Note: every value here is a machine-learned estimate of the named method's result; none was calculated or measured. Some random noise has been added.

Density functional theory with ML-predicted r2SCAN meta-GGA puts the segregation energy per atom (most stable interface position minus a position inside the semiconductor) for the Sn-on-Ge substitution at the interface of germanium (001) with an overlayer of titanium disilicide (C54) (remark: an idealized interface) at about -0.6 eV.
Next is an overlayer of tantalum (110) on C-ended Ti$_{3}$AlC (111) (antiperovskite type) with 0.17 ML of O at the buried interface (remark: this method has passed no lab check, and failed one on pairs that react), where ML-predicted r2SCAN+rVV10 puts the impurity-modified work of separation at about 4.95 J/m2.
Within the ML-predicted HSE06 hybrid DFT approximation, the Eb for neutral defects (positive if bound) for the complex formed by a substitutional Pt impurity and a substitutional In impurity in diamond cubic Si takes the value about 0.8 eV.
Next is the Ni-Ca pair (Ni(Cu)–Ca(Cu)) in cuprite Cu2O, where ML-predicted HSE06 hybrid DFT puts the association energy for neutral pair from neutral constituents (energy released on pairing) at 0.7 eV.
ML-predicted r2SCAN+rVV10 puts the work of separation after relaxation for ruthenium (0001) on Si-ended lanthanum oxyorthosilicate (010) (X1 oxyorthosilicate type) with S at 0.50 monolayer coverage between them (remark: this method failed a lab check: a work of adhesion's change between two substrates) at 0.3 J/m2.
Applied to Li_Ge–Ca_Ge in diamond-cubic Ge, ML-predicted HSE06 hybrid DFT gives the pair binding energy (neutral pair from neutral constituents, energy cost of separating the pair) as 2.8 eV.
